Formula; Space group; Case; Functional; Valence band maximum below the vacuum level [eV]
LiZr₂O₃; P6₃/mcm; (213̄0) face; ML-r²SCAN; 3.11
In2S3; P6222; (10-11) surface; ML-r²SCAN; 6.40
HgMn₃Te₄; I4̄2m; (211) face; ML-r²SCAN; 5.46
RbY₃O₅; Pnma; (100) face; ML-r²SCAN; 3.93
MgGaTiN3; Cc; (010) surface; ML-r²SCAN; 4.80
Hg₂AuIrS₄; Pbam; (100) face; ML-r²SCAN; 5.46
CrO₃; P31c; (101̄0) face; ML-r²SCAN+U; 8.83
MgSiP2; I-42d; (321) surface; ML-r²SCAN+rVV10; 5.43
LiLaO₂; R3̄m; (101̄4) face; ML-r²SCAN; 4.32
YCuSe2; P-421m; (101) surface; ML-r²SCAN+rVV10; 5.04
Cu₂Ge₂O₅; P1̄; (110) face; ML-r²SCAN; 5.55
Li₃AuSrAlAs₃; C222₁; (011) face; ML-r²SCAN; 3.83
K2HfSi3O9; P63/m; (21-30) surface; ML-r²SCAN; 6.04
RbGaSbH; P3m1; (112̄0) face; ML-r²SCAN; 3.92
Tl₂ScPuS₄; P2/m; (001) face; ML-r²SCAN+rVV10; 3.70
Mg₂SnTe₄; Pnma; (100) face; ML-r²SCAN+rVV10; 5.77
Hf₂TiO₅; Pca2₁; (110) face; ML-r²SCAN+U; 3.45
ZnAl₂Se₄; Pban; (001) face; ML-r²SCAN+rVV10; 6.16
YMg₃N₃; Pnma; (101) face; ML-r²SCAN; 3.31
KAs₂Te₄; P1̄; (103̄) face; ML-r²SCAN+rVV10; 4.62
ordered In₀.₇₅Ga₀.₂₅P; P4̄3m; (100) face; ML-r²SCAN; 5.15
Cu2ScAlO4; P312; (11-21) surface; ML-r²SCAN+U; 4.83
Li₂ZnSnS₄; C2/c; (201̄) face; ML-r²SCAN; 5.96
Ga4Ti2O9; P-3c1; (01-11) surface; ML-r²SCAN+U; 5.00
GeNb2O5S; Cc; (20-3) surface; ML-r²SCAN; 6.12
AgZnInTe₃; C222₁; (110) face; ML-r²SCAN+rVV10; 5.38
Na₄Ca(CN₂)₃; Im3̄m; (211) face; ML-r²SCAN; 3.67
Ca₂FeTaO₆; P4₂nm; (110) face; ML-r²SCAN; 5.27
CsTl₃Sn₄S₆; P1̄; (110) face; ML-r²SCAN+rVV10; 4.20
RbAlS₂; I4̄2d; (110) face; ML-r²SCAN+rVV10; 5.24
Al₂TlGa₃N₆; C2; (010) face; ML-r²SCAN; 5.60
LiAlSb₄O₈; P4̄b2; (100) face; ML-r²SCAN; 5.98